ML estimates for possibly hypothetical materials.

ML-r²SCAN+rVV10 predicts that the PtSn (10-10) (P6_3/mmc)/thallium indium diselenide (100) (I4/mcm) interface (remark: this method failed a lab check) has a W_sep of 0.58 J/m².

ML-HSE06 predicts that monoclinic MgAg2Si3O8 (#4) has a predicted E_g of 3.73 eV.

ML-r²SCAN+rVV10 gives monoclinic Sr2ReO6H (#8) an effective mass (holes) of 6.0 m₀.

ML-r2SCAN gives hexagonal Ni5CoGe3 (#193) a formation energy from the elements of -0.16 eV per atom.